Neural-network predictions for known or invented materials (not calculations).

Within ML-DFT-HSE06, triclinic Al₂TaO₅ (space group P1) is found to have an electronic permittivity of 4.3.

Within ML-DFT-r2SCAN, tetragonal GdIr₄P₂ (space group P4₂/mnm) is found to have an estimated band gap of 0.0 eV.